Task: estimate the ML-r²SCAN with hybrid band edges result for a-Si0.6Al0.4O1.54N0.17/GaN (remark: a learned potential made the glass; this method failed a lab check).
Answer: electron barrier 3.57 eV

Task: estimate the ML-HSE06 result for Rb2Ca2Te3 [No. 199].
Answer: predicted band gap 3.28 eV

Q: What does ML-r²SCAN+rVV10 give for monolayer Bi2Se3 on Ru(10-11)?
A: The unrelaxed work of separation is 4.14 J/m².

Task: estimate the ML-r²SCAN with HSE06's shift result for Si0.51Al0.39Zr0.1O1.018N0.525 glass (remark: a learned potential made the glass; this method failed a lab check).
Answer: predicted Tauc gap 4.18 eV

Q: What does ML-r2SCAN give for amorphous SiO2/HfO2 with an oxide layer of 75% Ge and 25% Ag (remark: a learned potential made the glass; this method failed a lab check; the HfO2 is largely crystalline)?
A: The threshold shift is -0.489 V.

Task: estimate the ML model of a dielectric-dependent hybrid with spin–orbit coupling result for the β-(AlxIn1−x)2O3 (x = 0.75)/β-AlxIn1−xGaO3 (x = 0.5) heterojunction, (010) orientation, at the in-plane lattice constant of β-Ga2O3 (remark: this method failed a lab check).
Answer: electron barrier from the first layer into the second -0.93 eV

Task: estimate the ML-r2SCAN result for a (211) slab of W15Tc [No. 221].
Answer: surface energy 3.71 J/m²

Task: estimate the ML-r2SCAN result for a (20-25) slab of CuPd4Se8 [No. 166].
Answer: work function 5.34 eV

Task: estimate the ML-r2SCAN result for Ba5Cu2 [No. 15].
Answer: bulk modulus 12.8 GPa

Task: estimate the ML-r2SCAN result for Sr6ZnSn2 [Immm].
Answer: plasma frequency 1.48 eV

Task: estimate the ML-r²SCAN+rVV10 result for tetragonal Rb2HgO2 (001) on monoclinic Cu2GeSe3 (010) (remark: this method failed a lab check).
Answer: work of separation 0.24 J/m²

Task: estimate the ML-r2SCAN result for a HfRh contact on AlSb (110).
Answer: interface energy 0.23 J/m²

Task: estimate the ML-r2SCAN result for Ba2P2TeO9 [No. 2].
Answer: electronic permittivity 3.13

Q: What does ML-r²SCANh give for KTcO4 [No. 88]?
A: The electronic permittivity is 2.67.

Task: estimate the ML-r²SCAN+rVV10 result for SrCd3PdPt [P2221].
Answer: predicted band gap 0.00 eV

Q: What does ML-r2SCAN give for TlSc(SO4)2 [No. 164]?
A: The static dielectric constant is 11.3.